Values estimated by a neural network for possibly hypothetical materials (not calculations).

With ML-r2SCAN+rVV10 shifted to the HSE06 gap, we obtain for Rb7O2Br3 in #148 a refractive index at 589 nm (across c) of 1.7.

With ML-r2SCAN shifted to the HSE06 gap, we obtain for Zn2TiZrF12 in #122 a refractive index at 589 nm (across c) of 1.5.

Calculations on SrZnMg2O4 in #121 with ML-r2SCAN+U shifted to the HSE06 gap yield a refractive index at 589 nm (across c) of 1.8.

With ML-r2SCAN shifted to the HSE06 gap, we obtain for Rb3PO3Se in R3c a refractive index at 589 nm (across c) of 1.7.

With ML-r2SCAN shifted to the HSE06 gap, we obtain for TiK2F6 in #164 a refractive index at 589 nm (across c) of 1.5.

Calculations on PdGeF6 in #148 with ML-r2SCAN shifted to the HSE06 gap yield a refractive index at 589 nm (across c) of 1.5.

With ML-r2SCAN+rVV10 shifted to the HSE06 gap, we obtain for Sr3O2P in #189 a refractive index at 589 nm (across c) of 2.3.

Calculations on CeNaLiBr6 in #163 with ML-r2SCAN+rVV10 shifted to the HSE06 gap yield a refractive index at 589 nm (across c) of 2.1.

With ML-r2SCAN shifted to the HSE06 gap, we obtain for Sr5PuAs3H4 in P63/mcm a refractive index at 589 nm (across c) of 3.2.

Calculations on RhRbSe2 in #166 with ML-r2SCAN shifted to the HSE06 gap+SOC yield a refractive index at 589 nm (across c) of 4.3.

With ML-r2SCAN shifted to the HSE06 gap, we obtain for SnMnSr in #129 a refractive index at 589 nm (across c) of 4.1.

With ML-r2SCAN shifted to the HSE06 gap+SOC, we obtain for Al2Te3 in #161 a refractive index at 589 nm (across c) of 3.2.

With ML-r2SCAN+rVV10 shifted to the HSE06 gap, we obtain for C6H4MoI6O8Zn2 in #121 a refractive index at 589 nm (across c) of 2.1.

Calculations on SrGeWO6 in #149 with ML-r2SCAN shifted to the HSE06 gap yield a refractive index at 589 nm (across c) of 2.1.

With ML-r2SCAN shifted to the HSE06 gap+SOC, we obtain for CsPbCO3F in #187 a refractive index at 589 nm (across c) of 1.9.

With ML-r2SCAN+rVV10 shifted to the HSE06 gap, we obtain for SnYCsBr6 in #149 a refractive index at 589 nm (across c) of 2.0.

Calculations on Sn2Zr3Ba6S16 in #139 with ML-r2SCAN+rVV10 shifted to the HSE06 gap yield a refractive index at 589 nm (across c) of 2.9.

With ML-r2SCAN+U shifted to the HSE06 gap, we obtain for CrYF6 in #148 a refractive index at 589 nm (across c) of 1.5.

With ML-r2SCAN+rVV10 shifted to the HSE06 gap, we obtain for K3HfCu2AuO5 in P-3m1 a refractive index at 589 nm (across c) of 2.3.

Calculations on RuAg3RbCs8OF29 in #82 with ML-r2SCAN shifted to the HSE06 gap yield a refractive index at 589 nm (across c) of 1.8.

With ML-r2SCAN+U shifted to the HSE06 gap, we obtain for ZnPbF6 in #148 a refractive index at 589 nm (across c) of 1.6.

With ML-r2SCAN+U shifted to the HSE06 gap, we obtain for SnNiV2O8 in #147 a refractive index at 589 nm (across c) of 2.1.

Calculations on MnYKI6 in #149 with ML-r2SCAN+U+rVV10 shifted to the HSE06 gap yield a refractive index at 589 nm (across c) of 2.0.

With ML-r2SCAN shifted to the HSE06 gap, we obtain for ULi4O5 in #87 a refractive index at 589 nm (across c) of 2.0.